# Neural-network predictions for materials that may not exist (not calculations)

Task: estimate the ML-r2SCAN result for the (112̄0) surface of Ta₃GaN₆ [#148] (from the bulk band edges).
Answer: ionization energy 5.5 eV